Estimates from a network trained on simulations for possibly hypothetical materials (not simulated directly)

ML-DFT-HSE06 gives Ag3NbTe2Se2 (Cmm2, #35) an estimated band gap of 1.73 eV.
ML-r²SCAN+rVV10 gives BL FeC2N2S2 (remark: this method failed a lab check) a work of separation of 0.217 J/m².
an ML model of the study of adsorption in HSE06 (starting from r²SCAN's structures) gives a BaIrPdInSn(110) slab (P4mm, #99) an adsorption energy of CO by HSE06 of -2.12 eV.
ML-r²SCAN+rVV10 predicts that a Sr2Sn3O8(10-13) slab (P6_3mc, #186) has an ionization energy of 5.44 eV.
ML-DFT-r2SCAN predicts that Lu3Zr2 (Cmcm, #63) has a plasma frequency of 2.55 eV.
ML-r²SCAN+rVV10 predicts that amorphous Zn71Ta29 oxide (remark: a learned potential made the glass) has a density of 6.70 g/cm³.
ML-DFT-PBEsol gives Zn4Te3PdPb2Se5 (Pmmm, #47) a shear modulus of 19.7 GPa.
ML-r²SCAN+rVV10 predicts that MoS2 monolayer on a TaC(100) electrode has a unrelaxed work of separation of 0.79 J/m².
ML-HSE06+SOC predicts that the junction between InxAl1−xP (x = 0.6875) and Al0.375Ga0.625As0.5P0.5, strained to Al0.8125Ga0.1875P (001) (remark: this method failed a lab check) has an electron barrier from the first layer into the second of 0.14 eV.
ML-DFT-HSE06 gives Si4Sb6Se90 glass (remark: a learned potential made the glass) an estimated gap without tail states of 2.06 eV.
ML-HSE06+SOC predicts that the junction between InxAl1−xAs (x = 0.375) and ZnxCd1−xSe (x = 0.1875), strained to GaAs (001) (remark: this method failed a lab check) has an electron barrier from the first layer into the second of -0.87 eV.
ML-r²SCAN+rVV10 predicts that PbI2 monolayer on an Y(0001) electrode has a unrelaxed work of separation of 3.15 J/m².
ML-r²SCAN with HSE06 band edges predicts that the O self-interstitial in Ba2Zr21CrO48 (Fmm2, #42) (remark: further charges may be stable) has a transition level above valence band (0/-1) of 1.38 eV.
ML-r²SCAN+rVV10 with HSE06 band edges gives monolayer Sb2Te3 on Sn(100) (remark: this method failed a lab check) an electron barrier of -0.14 eV.
ML-r²SCAN+rVV10 gives an Ir(111)/WSi2(110) stack (remark: this method failed a lab check) a work of separation of 5.20 J/m².
ML-HSEsol predicts that Ca5O2(AsO3)(AsO4) (P2_1, #4) has an estimated band gap of 4.58 eV.
ML-HSE06+SOC predicts that the junction between Si1−xGex (x = 0.96875) and MgS, strained to GaAs (001) (remark: this method failed a lab check) has an electron barrier from the first layer into the second of 0.51 eV.
ML-DFT-r2SCAN predicts that a BaMgAg2P3F15(100) slab (P2_1/c, #14) has an ionization energy of 6.30 eV.
ML-r²SCAN+rVV10 gives ordered Ti0.75Zr0.25N (R3m, #160) a bulk modulus of 284 GPa.
ML-DFT-HSE06 predicts that S on P's site in Ca3P4 (Fdd2) (remark: further charges may be stable) has a transition level above valence band (0/-1) of 0.91 eV.
ML-DFT-r2SCAN predicts that Ca2YGe5N7 (P-1, #2) has a static permittivity of 16.3.
ML-r²SCAN+rVV10 with HSE06 band edges predicts that a Pb(111)/BeO(11−20) stack has an electron barrier of 4.61 eV.
ML-r²SCAN+rVV10 gives Al0.58Zr0.42O1.42N0.194 glass (remark: a learned potential made the glass) a formation energy of -3.15 eV/atom.
ML-DFT-r2SCAN gives a neutral O vacancy in BaU2O6 (P-31m) (O-rich) a defect formation energy of 5.46 eV.